Machine-learning estimates, not calculations

Compound & Functional & Work of separation [J/m²] \\
\hline
I41md NbP(001) on P6/mmm LaGa2(10-12) & ML-predicted r2SCAN+rVV10 & 2.7 \\